# ML estimates for materials that may not exist (not first-principles results)

ML-r2SCAN+rVV10 run on layered hexagonal MgMoN2(0001) on trigonal Si3N4(10-10) (remark: this method failed a lab check) finished: ideal work of separation = 3.44 J m-2
ML-r2SCAN+rVV10 run on cubic LaMg2(110) on cubic InP(111)A, fit 2 (remark: this method failed a lab check) finished: ideal work of separation = 2.24 J m-2
ML-r2SCAN+rVV10 run on trigonal Ta2C(01-11) on orthorhombic FeAl3Si2(110), fit 2 (remark: this method failed a lab check) finished: ideal work of separation = 3.14 J m-2
ML-r2SCAN+rVV10 run on rutile-type RuO2(110) on cubic TiN(100) (remark: this method failed a lab check) finished: ideal work of separation = 2.54 J m-2
ML-r2SCAN+rVV10 run on cubic V3Sn(100) on orthorhombic Mo2C(010) (remark: this method failed a lab check) finished: ideal work of separation = 5.09 J m-2
ML-r2SCAN+rVV10 run on cubic CaS(100) on cubic ZrO2(111) (remark: this method failed a lab check) finished: ideal work of separation = 0.63 J m-2
ML-r2SCAN+rVV10 run on cubic SrO(100) on rhombohedral TlSbTe2(10-14) (remark: this method failed a lab check) finished: ideal work of separation = 0.49 J m-2
ML-r2SCAN+rVV10 run on body-centered cubic Nb(110) on orthorhombic Ru2Si(010) (remark: this method failed a lab check) finished: ideal work of separation = 5.16 J m-2
ML-r2SCAN+rVV10 run on I4/mmm In(101) on Pnma NiIn(001), fit 3 (remark: this method failed a lab check) finished: ideal work of separation = 1.84 J m-2
ML-r2SCAN+rVV10 run on monoclinic ScNbO4(010) on rhombohedral SnSb2Te4(0001) (remark: this method failed a lab check) finished: ideal work of separation = 0.32 J m-2
ML-r2SCAN+rVV10 run on cubic Mg2Si(110) on orthorhombic Ba5Sb4(100) (remark: this method failed a lab check) finished: ideal work of separation = 1.14 J m-2
ML-r2SCAN+rVV10 run on monoclinic ZrO2(111) on tetragonal CuInS2(110) (remark: this method failed a lab check) finished: ideal work of separation = 0.87 J m-2
ML-r2SCAN+rVV10 run on tetragonal NbP(001) on Cu3Au-type VIr3(100) (remark: this method failed a lab check) finished: ideal work of separation = 5.69 J m-2
ML-r2SCAN+rVV10 run on inverse perovskite Ti3InN(100) on orthorhombic GeAsSe(001) (remark: this method failed a lab check) finished: ideal work of separation = 2.20 J m-2
ML-r2SCAN+rVV10 run on Pm-3m LuPd(110) on Fd-3m La2Hf2O7(110) (remark: this method failed a lab check) finished: ideal work of separation = 1.20 J m-2
ML-r2SCAN+rVV10 run on cubic YPd3(111) on cubic Si(100), fit 3 (remark: this method failed a lab check) finished: ideal work of separation = 3.09 J m-2